Estimates from a network trained on simulations (not calculations):

ML-r²SCAN gives intermetallic Tm₄Ni₃Ga [No. 25] a reflectance at 450 nm of 52.6 %.

ML-r2SCAN+rVV10 predicts that La6Th6Bi2Te7 [I-42m] has an ε2^inter(1 eV) of 15.4.

ML-r²SCAN predicts that BaNiZn2 [Pnma] has an average interband contribution to Im(ε) in the 800–2500 nm range of 35.7.

ML-r²SCAN gives intermetallic Y₄IrCu₃ [No. 25] a mean sound velocity vm of 2.07 km/s.

ML-r2SCAN+rVV10 predicts that cadmium yttrium sulfide (CdY₂S₄) [No. 227] has a vibrational free energy at 100 K of 31.0 meV/atom.

ML-r2SCAN+rVV10 with HSE06 band edges gives hexagonal Ti₂AlC(0001) on α-BiTaO₄(010) (remark: this method failed a lab check) a p-SBH of 3.30 eV.

ML-r2SCAN+rVV10 predicts that Zr₂VAsO₈ [No. 60] has a maximum local moment m_max of 1.26 Bohr magnetons.

ML-r2SCAN+rVV10 shifted to the HSE06 gap predicts that CsK₃Be₁₆As₄P₈ [No. 166] has a lowest photon energy with direct absorption coefficient α_dir ≥ 1 μm⁻¹ of 2.39 eV.

ML-r2SCAN+U gives Ni2MnCr3(PIr4)6 [P1] a 66 component of the elastic stiffness tensor in Voigt notation of 156.1 GPa.

ML-HSE gives beryllium manganese titanium oxide (BeMnTi₂O₆) [No. 105] an electronic polarizability of 13.8 Å³ per formula unit.

ML-r2SCAN+rVV10 gives cubic ScB₁₂(100) with an orthorhombic NiSi(111) overlayer, fit 3 a contact potential difference Φ(NiSi) − Φ(ScB₁₂) of -0.41 eV.

ML-r²SCAN gives Ta8P8S5O35 [P21] (at 300 K) a heat-capacity-weighted anharmonic linewidth-to-frequency ratio in percent of 2.36.